Estimates from a network trained on simulations for possibly hypothetical materials (not calculations):

a CuZn (110) contact to 1L phosphorene was studied in ML-r2SCAN+rVV10, where its unrelaxed W_sep equals 1.00 J/m^2.
an Ag (100) contact to 1L WS2 was studied in ML-r2SCAN+rVV10, where its unrelaxed W_sep equals 0.68 J/m^2.
a VN (100) contact to 1L PtSe2 was studied in ML-r2SCAN+rVV10, where its unrelaxed W_sep equals 0.81 J/m^2.
Within ML-r2SCAN+rVV10, a V (110) contact to 1L PtTe2 is found to have an unrelaxed W_sep of 2.19 J/m^2.
Within ML-r2SCAN+rVV10, a Ti (0001) contact to 1L antimonene is found to have an unrelaxed W_sep of 2.21 J/m^2.
an Os (0001) contact to 1L BiOBr was studied in ML-r2SCAN+rVV10, where its unrelaxed W_sep equals 0.50 J/m^2.
Within ML-r2SCAN+rVV10, an Y (10-10) contact to 1L SnSe2 is found to have an unrelaxed W_sep of 7.53 J/m^2.
Within ML-r2SCAN+rVV10, a NbS2 contact to 1L BiOI is found to have an unrelaxed W_sep of 0.25 J/m^2.